Estimates, from a fitted model

For each compound: ML-estimated work function [eV]; ML-estimated Debye temperature [kelvins]; ML-estimated thermal conductivity [W m⁻¹ K⁻¹]; ML-estimated formation enthalpy [eV/atom]
CaRu2: 2.99 290 18 -0.05
Zr4B2Ta: 3.72 370 20 -0.52
CoPb: 4.32 250 12 0.14
YAgGe: 3.61 340 2.4 -0.70
TiN0.048C0.912: 4.31 930 40 -1.0
Y0.97Sm0.03: 3.10 240 12 -0.08
BiTeF: 5.20 150 1.1 -1.1
IrCuSF: 5.18 220 5.7 -0.76
ZrCr0.94Sb0.06OF9: 6.87 240 1.2 -2.7
CuSb(PSe3)2: 5.22 180 1.5 -0.19
Nb0.7488Cr0.0832B2: 4.53 860 47 -0.66
As2BaCo0.1Fe1.9 [I4/mmm]: 3.19 300 2.2 -0.62
SnH7C6I3N8: 4.98 180 1.9 0.11
Cu1.44Ag0.36S: 5.14 240 0.61 -0.22
GePbSe2: 4.72 170 0.69 -0.41
K0.5Na0.5NdSe2: 4.25 230 2.0 -1.9
LiAsNi: 3.53 310 12 -0.52
AlH5CN2I3: 4.88 160 1.2 -0.50